Approximate values: calculated results with some random noise added.

The entry for VN (100)/ML PtS<sub>2</sub> (remark: the sheet didn't stay whole; this method failed a lab check: a barrier's change between two contacts, against spectra) records the approximate r2SCAN+rVV10 with HSE06 band edges hole barrier as about 1.8 eV.
The approximate r2SCAN with HSE06 band edges prediction for the hole barrier of Rh<sub>2</sub>Si on AlAs (110) (remark: this method failed a lab check: a barrier's change between two contacts on one III–V crystal; this method failed a lab check: a barrier's change between two nitrides or other such compounds on Si or Ge) is 1.21 eV.
For Cu2As on GaN(10-10) (remark: this method failed its lab check), approximate r2SCAN with HSE06 band edges gives the hole barrier as 2.09 eV.
This section concerns VNi2 on 4H-SiC(0001) (remark: this method failed its lab check), whose hole barrier in approximate r2SCAN with HSE06 band edges is 1.33 eV.
